Rough figures, taken from calculations and perturbed at random

At the approximate r2SCAN meta-GGA level, Li migration by the interstitial mechanism in AlAs (F-43m) (zinc-blende, charge +1) shows an energy barrier for three-dimensional migration of 0.52 eV.
According to approximate HSE06 hybrid DFT, a pair made of a substitutional Y impurity at the Hf site and a substitutional Sr impurity at the Hf site in ferroelectric orthorhombic HfO2 (remark: the host may rearrange around Sr_Hf(+1)) has a pair binding energy ((Sr_Hf-Y_Hf)⁰ formed from Sr_Hf¹⁺ + Y_Hf¹⁻, isolated defects minus complex) of 0.18 eV.
At the approximate HSE06 hybrid DFT level, a pair made of substitutional Te and substitutional Ga in Si-I shows an E(0/1+) - E_VBM of 1.13 eV.
At the approximate HSE06 hybrid DFT level, C on O's site next to F on O's site in β-Ga2O3 (C2/m) shows a pair binding energy ((C_O-F_O)¹⁻ formed from C_O²⁻ + F_O¹⁺, isolated defects minus complex) of 1.85 eV.
According to approximate HSE06 hybrid DFT, a pair made of a substitutional C impurity at the N site and a substitutional Al impurity at the Si site in sinoite (Si2N2O) has an E(1-/0) - E_VBM of 0.98 eV.
At the approximate HSE06 hybrid DFT level, a pair made of a substitutional Zr impurity at the Al site and a substitutional O impurity at the N site in wurtzite AlN shows a pair binding energy (Fermi energy at the conduction band edge, isolated defects minus complex) of 1.41 eV.
At the approximate HSE06 hybrid DFT level, C on As's site next to Si on In's site in CuAu-I ordered InGaAs2 (P-4m2) (an ordered alloy) (remark: C_As–Si_In(0) can rearrange into a lower defect) shows a pair binding energy (neutral defects, isolated defects minus complex) of 1 eV.
According to approximate HSE06 hybrid DFT, a pair made of an O monovacancy and a substitutional Ta impurity at the Zr site in monoclinic ZrO2 (P21/c) has an E(3-/1-) - E_VBM of 5.15 eV.
According to approximate r2SCAN meta-GGA, vanadium migration by the interstitial mechanism in Si3N4 (P63/m) (β-phase, charge +2, unpaired electrons: 3) has an E_mig along [0 0 1] of 0.98 eV.
According to approximate HSE06 hybrid DFT, a pair made of a substitutional Si impurity at the As site and a substitutional Cu impurity at the Ga site in cubic GaAs (remark: Cu_Ga–Si_As can rearrange into a lower defect) has a pair binding energy (neutral defects, isolated defects minus complex) of 0.93 eV.
According to approximate HSE06 hybrid DFT, a pair made of a Si monovacancy and a substitutional B impurity at the Ge site in zinc blende SiGe (F-43m) (chemically ordered alloy) has a pair binding energy ((B_Ge-V_Si)⁰ formed from B_Ge¹⁻ + V_Si¹⁺, isolated defects minus complex) of 0.17 eV.
According to approximate HSE06 hybrid DFT, a pair made of O in an interstitial position and N in an interstitial position in 4H-SiC (remark: N_i–O_i can rearrange into a lower defect; N_i can rearrange into a lower defect) has a pair binding energy ((N_i-O_i)²⁺ formed from N_i¹⁺ + O_i¹⁺, isolated defects minus complex) of 2.11 eV.
At the approximate HSE06 hybrid DFT level, a pair made of interstitial N and a substitutional S impurity at the N site in wurtzite GaN (P63mc) (remark: the host may rearrange around S_N–N_i(+2)) shows a pair binding energy ((S_N-N_i)²⁺ formed from S_N¹⁺ + N_i¹⁺, isolated defects minus complex) of -2.41 eV.
According to approximate HSE06 hybrid DFT, C on Al's site next to Zn on Al's site in α-Al2O3 (R-3c) (remark: C_Al–Zn_Al(-3) has rearranged away from the named sites; the host may rearrange around C_Al–Zn_Al(-3); C_Al–Zn_Al(-6) has rearranged away from the named sites; the host may rearrange around C_Al–Zn_Al(-6); C_Al–Zn_Al(-6) may not be converged) has an E(6-/3-) - E_VBM of 6.68 eV.
According to approximate r2SCAN meta-GGA, diffusion of Ag-site Re via Ag vacancies in fcc Ag (Fm-3m) (remark: The lowest form has the vacancy as far from the guest as the definition allows, so they may repel, and be kept together only by the definition) has an energy barrier for three-dimensional migration of 1.15 eV.
At the approximate HSE06 hybrid DFT level, a pair made of a substitutional N impurity at the O site and a substitutional Al impurity at the Si site in zircon (ZrSiO4) (remark: the host may rearrange around N_O(+4)) shows a pair binding energy ((Al_Si-N_O)³⁺ formed from Al_Si¹⁻ + N_O⁴⁺, isolated defects minus complex) of 3.91 eV.
According to approximate HSE06 hybrid DFT, a pair made of F in an interstitial position and a substitutional B impurity at the Si site in low quartz (SiO2) (remark: B_Si–F_i(-2) is lower with its parts further apart; B_Si–F_i can rearrange into a lower defect; F_i can rearrange into a lower defect) has a pair binding energy ((B_Si-F_i)²⁻ formed from B_Si¹⁻ + F_i¹⁻, isolated defects minus complex) of -1.57 eV.
According to approximate r2SCAN meta-GGA, W_i migration in bixbyite Y2O3 (Ia-3) (q=+2, unpaired electrons: 2) has an energy barrier for three-dimensional migration of 2.46 eV.
According to approximate r2SCAN meta-GGA, Si_i migration in fluorite-type CaF2 (Fm-3m) (q=+4) (remark: 8 of the search's elastic bands or relaxations gave no result, which could hide a lower path; r2SCAN's barrier changed by -0.53 eV from the smaller supercell to the larger, so it may not be converged in the cell's size; Not every hop of the path was converged in the final supercell; The lowest form's or the saddle's largest moves, in the smaller cell and then in HSE06, add up to over 0.8 Å, so HSE06's value is less sure) has an energy barrier for three-dimensional migration of 2.09 eV.
According to approximate r2SCAN meta-GGA, diffusion of Al-site Nb via Al vacancies in fcc Al (Fm-3m) has an energy barrier for three-dimensional migration of 2 eV.
At the approximate r2SCAN meta-GGA level, diffusion of Cu-site In via Cu vacancies in fcc Cu (Fm-3m) shows an energy barrier for three-dimensional migration of 0.29 eV.
At the approximate HSE06 hybrid DFT level, a pair made of a substitutional Na impurity at the Zn site and a substitutional Cl impurity at the S site in zinc blende ZnS (F-43m) shows a pair binding energy (neutral defects, isolated defects minus complex) of 4.22 eV.
According to approximate HSE06 hybrid DFT, a pair made of a substitutional P impurity at the Si site and a substitutional P impurity at the Si site in zircon-type HfSiO4 has a pair binding energy (neutral defects, isolated defects minus complex) of 2.15 eV.
According to approximate r2SCAN meta-GGA, diffusion of Zr-site Ta via Zr vacancies in rock salt ZrN (Fm-3m) has an energy barrier for three-dimensional migration of 4.4 eV.
According to approximate r2SCAN meta-GGA, B_i migration in ordered crystalline InGaZnO4 (P2/m) (q=+3) has an E_mig along [0 1 0] of 1.72 eV.
At the approximate HSE06 hybrid DFT level, a pair made of a substitutional Y impurity at the Ge site and a substitutional F impurity at the O site in alpha-quartz GeO2 shows an E(2-/0) - E_VBM of 5.61 eV.
According to approximate HSE06 hybrid DFT, a pair made of a W monovacancy and a substitutional Mo impurity at the W site in 2H-WSe2 (P63/mmc) has a pair binding energy ((Mo_W-V_W)¹⁻ formed from Mo_W⁰ + V_W¹⁻, isolated defects minus complex) of 0.01 eV.
At the approximate HSE06 hybrid DFT level, a pair made of substitutional S and substitutional S in cubic diamond (C) shows a pair binding energy ((S_C-S_C)¹⁻ formed from S_C¹⁻ + S_C⁰, isolated defects minus complex) of 2.64 eV.
According to approximate HSE06 hybrid DFT, a pair made of H in an interstitial position and a Ga monovacancy in zinc blende GaP (remark: v_Ga can rearrange into a lower defect) has a pair binding energy ((V_Ga-H_i)²⁻ formed from V_Ga³⁻ + H_i¹⁺, isolated defects minus complex) of 2.76 eV.
At the approximate r2SCAN meta-GGA level, C_i migration in WC-type TaN (P-6m2) shows an energy barrier for three-dimensional migration of 2.58 eV.
At the approximate HSE06 hybrid DFT level, a Se monovacancy in sphalerite ZnSe (remark: at or just beyond a band edge in HSE06) shows an E(2-/0) - E_VBM of 2.69 eV.
At the approximate HSE06 hybrid DFT level, a titanium–oxygen divacancy in rutile TiO2 (remark: sensitive to the host's soft mode; the host may rearrange around v_O–v_Ti(+1)) shows an E(2-/1+) - E_VBM of 0.88 eV.